Machine-learning estimates, not calculations

Formula & Symmetry & Case & Method & Remark & Result \\
\hline
beta-gallium(III) oxide & - & niobium at the gallium position neighboring sulfur at the oxygen position & estimated HSE06 & shallow levels aren't counted & transition level below conduction band (+2/+1) 1.47 eV \\
wurtzite aluminum nitride & P63mc, #186 & tungsten at the aluminum position neighboring the manganese interstitial & ML-HSE06 & shallow levels aren't counted & transition level below conduction band (0/-1) 0.87 eV \\